Please note that all values here are machine-learned estimates of the indicated method's results, not actual calculations or measurements. Some random noise has been added.

When Al3Sc (111) deposited over 9.0 atoms of B per square nanometre on CaF2 (111) (remark: not checked against measurements) is treated with estimated DFT (r2SCAN), the relaxed work of separation (cost per unit area of detaching the film, with the impurity on the more favourable face) is 0.4 J/m2.
The predicted relaxed work of separation (cost per unit area of detaching the film, with the impurity on the more favourable face) for CuPd (110) deposited over 7.7e14 B atoms per square centimetre on PdCoO2 (01-12) (remark: this method has passed no lab check, and failed one on pairs that react), using estimated r²SCAN+rVV10, is 2.58 J/m2.
Within the estimated DFT (r2SCAN) approximation, the separation energy per unit area (after relaxation, impurity kept on the side that minimizes the energy) for Be (0001) in contact with Mo-terminated MoB2 (0001) across an interface containing an amount of B equivalent to 0.43 ML (remark: not checked against measurements) takes the value 3.8 J/m2.
In this work, the interfacial work of separation (both surfaces relaxed, impurity retained by the one that binds it more strongly) for W (110) on N-terminated ε-TaN-type TaN (11-21) with 8.6 atoms of F per square nanometre where the two meet (remark: not checked against measurements) at the estimated DFT (r2SCAN) level is 0.7 J/m2.
